Task: estimate the ML-HSE06 result for sodium zinc telluride (NaZn3Te5) in P1.
Answer: estimated band gap E_g 1.10 eV

Task: estimate the ML-r²SCAN+rVV10 result for Zr89H11 glass (mass density 3.464 g cm⁻³) (remark: a learned potential made the glass).
Answer: Young's modulus (Y) 168 GPa

Q: What does ML-r²SCAN give for RhSi on diamond(110)?
A: The γ_int is 4.16 J m⁻².

Q: What does ML-r²SCAN give for FrAgGeF6 in P312?
A: The effective mass (holes) is 42 m₀.

Q: What does ML-r²SCAN+rVV10 give for amorphous Si76P20Nb4 oxide (remark: a learned potential made the glass)?
A: The ΔE_form is -2.80 eV per atom.

Q: What does ML-r²SCAN give for thallium niobium oxide (Tl2Nb4O11) in P2_1/m (at 300 kelvin)?
A: The phonon thermal conductivity of the isotopically pure crystal is 1.09 W m⁻¹ K⁻¹.

Q: What does ML-HSE06 give for a vacancy on the mercury sublattice in Sn(HgF4)2 in C2/m (remark: further charges may be stable)?
A: The (+/0) CTL above the VBM is 0.66 eV.

Task: estimate the ML-r²SCAN+rVV10 result for KRhP2O7 in P2_1/c.
Answer: incompressibility 75 GPa

Task: estimate the ML-r²SCAN+rVV10 result for CH5N5O6PbS in P-1.
Answer: effective mass (holes) 6.6 m₀

Q: What does ML-r²SCAN give for Ti2BC in Pmma?
A: The ΔH_f is -0.91 eV per atom.

Task: estimate the ML-r²SCAN result for ScNbBC in Cmcm.
Answer: G-modulus 140 GPa

Task: estimate the ML-r²SCAN with HSE06's shift result for amorphous Ge38In30Se32 (remark: a learned potential made the glass; this method failed a lab check).
Answer: estimated optical band gap (Tauc) 0.36 eV

Task: estimate the ML-PBE0 result for Ba2MnO3(CN2) in P-62m.
Answer: ΔH_f -1.77 eV per atom

Task: estimate the ML-r²SCAN+rVV10 result for amorphous Sn67Te33 oxide (remark: a learned potential made the glass).
Answer: Young's modulus (Y) 89 GPa

Task: estimate the ML-r²SCAN+rVV10 with HSE06 band edges result for Cu(001) on MgCO3(10−14) (calcite structure).
Answer: Schottky barrier height for electrons 2.53 eV

Q: What does ML-r²SCAN give for the (151) surface of MgAg3Sn in Cmcm?
A: The ΔE_H2O* (r2SCAN) is -0.73 eV.